# A fitted model's guesses for real and hypothetical materials (not calculations)

Compound & Symmetry & Functional & Result \\
\hline
BaSiBi & C2/m, no. 12 & ML-r2SCAN+rVV10 & interband ε2 (5 eV) 7.46 \\
LiYSiSe$_{4}$ & P2$_{1}$, no. 4 & ML-r2SCAN+rVV10 & distance to the next valence band 0.105 eV \\